Approximate values from a learned model:

[ML-r2SCAN+rVV10 with HSE06 band edges] rhombohedral ordered MgBr0.5Cl1.5 (R-3m), Al atom occupying a Mg lattice site (Al_Mg) (remark: further charges may be stable): (+1/0) CTL above the VBM = 4.9 eV
[ML-DD-RSH-CAM] Li2W2O7 (P-1), interstitial H (remark: further charges may be stable): (+1/0) CTL above the VBM = 4.7 eV
[ML-HSE06] orthorhombic GaNOZn (Pca21), Mn atom occupying a Zn lattice site (Mn_Zn) (remark: further charges may be stable): (+1/0) CTL above the VBM = 0.9 eV
[ML-DD-RSH-CAM] rhombohedral Bi2OSe2 (R-3m), Cl atom occupying an O lattice site (Cl_O) (remark: further charges may be stable): (+1/0) CTL above the VBM = 0.9 eV
[ML-r2SCAN with HSE06 band edges] In2AlPS3 (Cm), F on S's site (remark: further charges may be stable): (+1/0) CTL above the VBM = 1.5 eV
[ML-r2SCAN with HSE06 band edges] triclinic O8P2SrZr (P-1), La atom occupying a Sr lattice site (La_Sr) (remark: further charges may be stable): (+1/0) CTL above the VBM = 5.0 eV
[ML-HSE06] La(SH)3 (P63/m), Sc on H's site (remark: further charges may be stable): (+1/0) CTL above the VBM = 2.4 eV
[ML-HSE06] hexagonal GeO6SrTe (P-6c2), Te self-interstitial (Te_i) (remark: further charges may be stable): (+1/0) CTL above the VBM = 3.3 eV
[ML-HSE06] tetragonal ErNO4 (I41/amd), Zr atom occupying an Er lattice site (Zr_Er) (remark: further charges may be stable; 4f levels left out): (+1/0) CTL above the VBM = 4.2 eV
[ML-DD-RSH-CAM] Y2PtSe4 (P212121), interstitial Pt (remark: further charges may be stable): (+1/0) CTL above the VBM = 0.8 eV
[ML-r2SCAN with HSE06 band edges] orthorhombic magnesium silicon nitride (MgSiN2) (Pna21), C atom occupying a N lattice site (C_N) (remark: further charges may be stable): (+1/0) CTL above the VBM = 0.9 eV
[ML-r2SCAN with HSE06 band edges] foordite (tin niobate), W atom occupying a Nb lattice site (W_Nb) (remark: further charges may be stable): (+1/0) CTL above the VBM = 1.9 eV
[ML-HSE06] rhombohedral La6O12W (R-3), Cl atom occupying an O lattice site (Cl_O) (remark: further charges may be stable): (+1/0) CTL above the VBM = 3.7 eV
[ML-r2SCAN+rVV10 with HSE06 band edges] rhombohedral Li3TbTe3 (R-3), Zr atom occupying a Tb lattice site (Zr_Tb) (remark: further charges may be stable; 4f levels left out): (+1/0) CTL above the VBM = 1.4 eV
[ML-r2SCAN with HSE06 band edges] PtSi3As2 (P1), Te on As's site (remark: further charges may be stable): (+1/0) CTL above the VBM = 0.7 eV
[ML-r2SCAN with HSE06 band edges] triclinic sodium orthoplumbate (Na4PbO4) (P-1), O self-interstitial (O_i) (remark: further charges may be stable): (+1/0) CTL above the VBM = 1.3 eV
[ML-r2SCAN with HSE06 band edges] MgZnS2 (Pmc21), Ga on Mg's site (remark: further charges may be stable): (+1/0) CTL above the VBM = 3.5 eV
[ML-HSE06] rhombohedral magnesium titanate (MgTiO3) (R3c), vanadium atom occupying a Mg lattice site (remark: further charges may be stable): (+1/0) CTL above the VBM = 3.9 eV
[ML-r2SCAN with HSE06 band edges] hexagonal H3NaO3PTa (P63), missing H atom (V_H) (remark: further charges may be stable): (+1/0) CTL above the VBM = 1.8 eV
[ML-HSE06] triclinic AsF7Sr (P-1), F self-interstitial (F_i) (remark: further charges may be stable): (+1/0) CTL above the VBM = 1.1 eV
[ML-r2SCAN with HSE06 band edges] monoclinic InO6Sr2Ta (C2/m), La atom occupying a Sr lattice site (La_Sr) (remark: further charges may be stable): (+1/0) CTL above the VBM = 5.2 eV
[ML-DD-RSH-CAM] rhombohedral KMg4P3 (R-3m), Mg self-interstitial (Mg_i) (remark: further charges may be stable): (+1/0) CTL above the VBM = 2.2 eV
[ML-r2SCAN with HSE06 band edges] orthorhombic Mg2Se4Si (Pnma), Sb atom occupying a Si lattice site (Sb_Si) (remark: further charges may be stable): (+1/0) CTL above the VBM = 1.6 eV
[ML-HSE06] HfP2S6 (Fdd2), F on S's site (remark: further charges may be stable): (+1/0) CTL above the VBM = 1.5 eV
[ML-r2SCAN+rVV10 with HSE06 band edges] PdSe2O5 (C2/c), Nd on Pd's site (remark: further charges may be stable; 4f levels left out): (+1/0) CTL above the VBM = 1.9 eV
[ML-r2SCAN with HSE06 band edges] triclinic silver ditungstate (Ag2W2O7) (P-1), O self-interstitial (O_i) (remark: further charges may be stable): (+1/0) CTL above the VBM = 0.6 eV
[ML-HSE06] AlBP4N2O10 (Cc), interstitial O (remark: further charges may be stable): (+1/0) CTL above the VBM = 1.5 eV
[ML-r2SCAN with HSE06 band edges] monoclinic C16H32N2O9 (C2), missing C atom (V_C) (remark: further charges may be stable): (+1/0) CTL above the VBM = 1.0 eV
[ML-r2SCAN with HSE06 band edges] orthorhombic H3KRb2 (Immm), Y atom occupying a Rb lattice site (Y_Rb) (remark: further charges may be stable): (+1/0) CTL above the VBM = 3.4 eV
[ML-DD-RSH-CAM] tetragonal Be8Mg8P32PbSn15 (I-4), missing Mg atom (V_Mg) (remark: further charges may be stable): (+1/0) CTL above the VBM = 0.7 eV
[ML-r2SCAN with HSE06 band edges] triclinic Ac12Al10O41Sr8 (P-1), O self-interstitial (O_i) (remark: further charges may be stable): (+1/0) CTL above the VBM = 0.6 eV
[ML-DD-RSH-CAM] Rb2AgTaS4 (Fddd), Ag on Ta's site (remark: further charges may be stable): (+1/0) CTL above the VBM = 0.9 eV